Compound, Symmetry, Theory, Remark, Result
a-Si₀.₇₇Y₀.₂₃O₁.₁₉₁N₀.₄₆₃, -, ML-r²SCAN, a learned potential made the glass, zero-frequency dielectric constant 8
Y₃Mn₂Co₇, R3̄m, ML-r²SCAN, -, r2SCAN plasma frequency 2.7 eV